Ca3V2O8 [R-3m]; ML-r2SCAN meta-GGA; shear modulus: 41.6 GPa
K3GeO4 [Cmme]; ML-r2SCAN meta-GGA; shear modulus: 16.9 GPa
NbNiRhIr [Pmmm]; ML-GGA-PBEsol; shear modulus: 149 GPa
InSb2O4Cl [P4/mmm]; ML-r2SCAN meta-GGA; shear modulus: 40.9 GPa